Surrogate-model predictions

{"compound": "P63/mmc AuSn(10-11) on I41/amd TbAsO4(100)", "method": "surrogate r2SCAN+rVV10", "remark": "this method failed a lab check: work of separation", "ideal work of separation [J/m²]": 0.57}
{"compound": "Fd-3m LaPt₂(100) grown on Cmcm ScGe₂(001)", "method": "surrogate r2SCAN+rVV10", "ideal work of separation [J/m²]": 2.4}
{"compound": "Ta(110)/ZnAl₂O₄(001) stack", "method": "surrogate r2SCAN+rVV10", "remark": "this method failed a lab check: a work of adhesion's change between two substrates", "ideal work of separation [J/m²]": 1.74}
{"compound": "Ag(001)/B-terminated VB₂(0001) stack", "method": "surrogate r2SCAN+rVV10", "remark": "this method has passed no lab check, and failed one on pairs that react", "ideal work of separation [J/m²]": 2.41}
{"compound": "P6₃/mmc Ru(0001) grown on Fm-3m Ir(111)", "method": "surrogate r2SCAN+rVV10", "ideal work of separation [J/m²]": 6.3}
{"compound": "Cmcm YGe₃(010) grown on P-3m1 PtSe₂(0001)", "method": "surrogate r2SCAN+rVV10", "ideal work of separation [J/m²]": 1.87}
{"compound": "Im-3m W(111) grown on P6/mmm YCo₅(0001)", "method": "surrogate r2SCAN+rVV10", "ideal work of separation [J/m²]": 5}
{"compound": "Fm-3m CaO(100) grown on I-42m Cu₂ZnSiTe₄(110)", "method": "surrogate r2SCAN+rVV10", "ideal work of separation [J/m²]": 0.55}